Task: estimate the ML-r²SCAN with HSE06 band edges result for substitutional Fe on the Ca site (Fe(Ca)) in CaZrV₂O₈ (calcium zirconium vanadium oxide) in I4̄m2 (remark: further charges may be stable).
Answer: (0/-1) charge transition level above the VBM 3.86 eV

Task: estimate the ML-DD-RSH-CAM result for a Zn monovacancy (VZn) in ZnInAlO₄ (zinc indium aluminum oxide) in Cmcm (remark: further charges may be stable).
Answer: (0/-1) charge transition level above the VBM 2.31 eV

Task: estimate the ML-DFT-HSE06 result for substitutional Li on the Zn site (LiZn) in Th₂Zn₃CN₆ in P1̄ (remark: further charges may be stable).
Answer: (0/-1) charge transition level above the VBM 0.21 eV

Q: What does ML-r²SCAN+rVV10 with HSE06 band edges give for interstitial Cu in BS in R-3m (remark: further charges may be stable)?
A: The (0/-1) charge transition level above the VBM is 2.56 eV.

Task: estimate the ML-DFT-HSE06 result for a Cd monovacancy (VCd) in ordered Zn₀.₅Cd₀.₅Te in Pmn2₁ (remark: further charges may be stable).
Answer: (0/-1) charge transition level above the VBM 0.28 eV

Task: estimate the ML-r²SCAN with HSE06 band edges result for substitutional B on the Si site (BSi) in BeSiAsP in I2₁2₁2₁ (remark: further charges may be stable).
Answer: (0/-1) charge transition level above the VBM 0.04 eV

Q: What does ML-r²SCAN with HSE06 band edges give for substitutional Ni on the Cu site (NiCu) in CuAlSnS₄ (copper aluminum tin sulfide) in I4̄ (remark: further charges may be stable)?
A: The (0/-1) charge transition level above the VBM is 2.21 eV.

Task: estimate the ML-DD-RSH-CAM result for Dy on Ba's site in Ba3(AsO4)2 in R-3m (remark: further charges may be stable; 4f levels left out).
Answer: (0/-1) charge transition level above the VBM 5.93 eV

Q: What does ML-r²SCAN+rVV10 with HSE06 band edges give for substitutional Fe on the Ga site (FeGa) in ordered AgGaTe₁.₅Se₀.₅ in C2 (remark: further charges may be stable)?
A: The (0/-1) charge transition level above the VBM is 0.56 eV.

Q: What does ML-r²SCAN with HSE06 band edges give for substitutional B on the N site (BN) in CdGeN₂ (cadmium germanium nitride) in I4̄2d (remark: further charges may be stable)?
A: The (0/-1) charge transition level above the VBM is 1.86 eV.

Task: estimate the ML-DFT-HSE06 result for substitutional Li on the Ca site (LiCa) in Ca₂Si (dicalcium silicide) in Pnma (remark: further charges may be stable).
Answer: (0/-1) charge transition level above the VBM 0.00 eV

Q: What does ML-DFT-HSE06 give for a Ra-on-Sn antisite (RaSn) in Rb₈Ra₄Ti₃SnSe₁₆ in Cm (remark: further charges may be stable)?
A: The (0/-1) charge transition level above the VBM is 0.94 eV.

Q: What does ML-DFT-HSE06 give for substitutional F on the O site (FO) in Y₆ZrTi₂O₁₅ (yttrium zirconium titanium oxide) in Pnma (remark: further charges may be stable)?
A: The (0/-1) charge transition level above the VBM is 4.67 eV.

Task: estimate the ML-r²SCAN with HSE06 band edges result for substitutional Li on the Cd site (LiCd) in Er₂CdS₄ (erbium cadmium sulfide) in Pnma (remark: further charges may be stable; 4f levels left out).
Answer: (0/-1) charge transition level above the VBM 0.33 eV

Q: What does ML-DFT-HSE06 give for substitutional N on the Te site (NTe) in Cs₂Te₃ (cesium telluride) in Cmc2₁ (remark: further charges may be stable)?
A: The (0/-1) charge transition level above the VBM is 1.15 eV.

Task: estimate the ML-r²SCAN with HSE06 band edges result for a Ga-on-Ge antisite (GaGe) in LiGaGeS₄ in I4̄ (remark: further charges may be stable).
Answer: (0/-1) charge transition level above the VBM 0.97 eV

Task: estimate the ML-DFT-HSE06 result for substitutional Li on the Zn site (LiZn) in defect chalcopyrite zinc aluminum telluride (remark: further charges may be stable).
Answer: (0/-1) charge transition level above the VBM 0.12 eV

Task: estimate the ML-DFT-HSE06 result for substitutional N on the Se site (NSe) in ordered CaSe₀.₂S₀.₈ in C2/m (remark: further charges may be stable).
Answer: (0/-1) charge transition level above the VBM 1.25 eV

Task: estimate the ML-r²SCAN with HSE06 band edges result for substitutional Li on the Sr site (LiSr) in SrMnO₂ (strontium manganese oxide) in Pca2₁ (remark: further charges may be stable).
Answer: (0/-1) charge transition level above the VBM 0.86 eV

Task: estimate the ML-r²SCAN with HSE06 band edges result for Li on Ca's site in Ca3TeO6 in P21/c (remark: further charges may be stable).
Answer: (0/-1) charge transition level above the VBM 1.28 eV

Q: What does ML-DD-RSH-CAM give for substitutional Gd on the Hf site (GdHf) in o-hafnium(IV) oxide in Pca2₁ (remark: further charges may be stable; 4f levels left out)?
A: The (0/-1) charge transition level above the VBM is 1.38 eV.

Task: estimate the ML-r²SCAN with HSE06 band edges result for a Cd-on-K antisite (CdK) in KCdF₃ (potassium cadmium trifluoride) in Pm3̄m (remark: further charges may be stable).
Answer: (0/-1) charge transition level above the VBM 4.32 eV

Q: What does ML-r²SCAN+rVV10 with HSE06 band edges give for Ag vacancy in Ag2ZnSnTe3S in Cm (remark: further charges may be stable)?
A: The (0/-1) charge transition level above the VBM is 0.04 eV.

Q: What does ML-r²SCAN with HSE06 band edges give for substitutional Ni on the Te site (NiTe) in CoGeTe in Pbca (remark: further charges may be stable)?
A: The (0/-1) charge transition level above the VBM is 0.27 eV.